# Output of a DFT surrogate for materials that may not exist (not calculations)

Compound  Space group  Functional  Result
monoclinic Hf10 O6 S20 Sn1 Y6  #12  ML-r²SCAN  atomisation energy per atom 6.23 eV atom⁻¹
tetragonal Mn1 Ra2 Te4  #139  ML-r²SCAN+rVV10  μ_0M_s 0.183 T